Surrogate-model predictions

crystal & space group & system & theory & remark & result \\
\hline
HfO2 & Pca21 & Al on Hf's site next to Ca on Hf's site & ML-estimated HSE06 hybrid DFT & shallow levels aren't counted & transition level above valence band (0/-1) 1.01 eV \\
rhombohedral LaAlO3 & R-3c & Cl on O's site next to interstitial Cu & surrogate HSE06 hybrid DFT & shallow levels aren't counted & transition level above valence band (+2/0) 4.74 eV \\
wurtzite AlN & P63mc & Ca on Al's site next to Sr on Al's site & ML-HSE06 hybrid DFT & shallow levels aren't counted & transition level above valence band (+1/0) 0.78 eV \\
rutile SnO$_2$ & P4$_2$/mnm & B$_\text{Sn}$-V$_\text{Sn}$ & ML-predicted HSE06 hybrid DFT & shallow levels aren't counted & transition level above valence band (-1/-2) 2.21 eV \\
zinc-blende ZnS & F-43m & Si$_\text{Zn}$-Si$_\text{Zn}$ & ML-estimated HSE06 hybrid DFT & shallow levels aren't counted & transition level above valence band (+2/0) 2.54 eV \\
beta-Ga$_2$O$_3$ & C2/m & Mg$_\text{Ga}$-Mo$_\text{Ga}$ & ML-predicted HSE06 hybrid DFT & shallow levels aren't counted & transition level above valence band (+2/+1) 1.73 eV \\
hexagonal La$_2$O$_3$ & P-3m1 & Ta$_\text{La}$-H$_\text{i}$ & estimated HSE06 hybrid DFT & shallow levels aren't counted & transition level above valence band (0/-1) 4.71 eV \\
zinc-blende InP & F-43m & W on In's site next to interstitial O & ML-estimated HSE06 hybrid DFT & shallow levels aren't counted & transition level above valence band (+1/0) 1.27 eV \\